Estimated by a model fitted to DFT

At the estimated r2SCAN+rVV10 level, B(10$\bar{1}$1) on top of BaSe$_3$(100) shows a work of separation of 2 J/m².